(0001) Sc₆CrO₁₂ surface (space group R-3, No. 148) by an ML model of the study of adsorption in HSE06+D4 (starting from r2SCAN's structures) => adsorption energy E_ads of CO calculated using HSE06 with the D4 dispersion correction -0.7 eV
(110) Ce₃In surface (space group Pm-3m, No. 221) by an ML model of the study of adsorption in HSE06 (starting from r2SCAN's structures) => CO adsorption energy (HSE06) -2.5 eV
BaI₂(001) grown on Sb₂TeSe₂(0001) by ML-r2SCAN+rVV10 with HSE06 band edges => E_v(BaI₂) - E_v(Sb₂TeSe₂) -0.7 eV
La₄Ti₃O₁₂ (space group P-1, No. 2) by ML-HSE06 => predicted E_gap 4.4 eV